Estimated by a model fitted to DFT

Within ML-estimated r2SCAN+rVV10, an Au(100)/KDyS2(0001) junction (remark: this method failed a lab check: work of separation) is found to have a work of separation per unit area of 0.39 J/m2.

a TiAl3(112)/YPt2(110) junction was studied in ML-estimated r2SCAN+rVV10, where its work of separation per unit area equals 3.42 J/m2.